A fitted model's guesses.

Task: estimate the ML-r²SCAN+rVV10 result for AuGeSr4 (C2/m).
Answer: predicted bandgap energy 0.00 eV